According to ML-r2SCAN+rVV10, the monolayer α-In2Se3 (octahedral indium down)/Td-WTe2 interface has an unrelaxed work of separation W_sep of 0.27 J/m2.
At the ML-r2SCAN+rVV10 level, the monolayer platinum disulfide/niobium(110) interface shows an unrelaxed work of separation W_sep of 5.05 J/m2.
According to ML-r2SCAN+rVV10, the monolayer platinum disulfide/magnesium(0001) interface has an unrelaxed work of separation W_sep of 2.00 J/m2.
At the ML-r2SCAN+rVV10 level, the monolayer platinum disulfide/titanium ditelluride interface shows an unrelaxed work of separation W_sep of 0.27 J/m2.
At the ML-r2SCAN+rVV10 level, the monolayer platinum ditelluride/ruthenium(0001) interface shows an unrelaxed work of separation W_sep of 1.93 J/m2.
According to ML-r2SCAN+rVV10, the monolayer bismuth oxybromide/AuIn2(111) interface has an unrelaxed work of separation W_sep of 0.28 J/m2.
At the ML-r2SCAN+rVV10 level, monolayer MoS2 on Cu3Au(111) shows an unrelaxed work of separation W_sep of 0.84 J/m2.
At the ML-r2SCAN+rVV10 level, the monolayer platinum diselenide/zirconium ditelluride interface shows an unrelaxed work of separation W_sep of 0.26 J/m2.